Estimates from a network trained on simulations for possibly hypothetical materials.

SrCaN [#160] by ML-r²SCAN+rVV10 -> bulk modulus B 31 GPa